Estimates, from a fitted model

Each compound, then its ML-estimated band gap [eV]
Zn2NBr0.6Cl0.4 is 3.1
Rb0.8K0.2F is 9.9
Bi5PtRbO9 is 1.9
Sr3In1.6Ga0.4P4S16 is 3.1
Ge2Si is 1.0
AgAl0.95Ga0.05Te2 is 2.2
AgCdDyP2 is 1.0
Ta1.6Nb0.4O5 is 3.8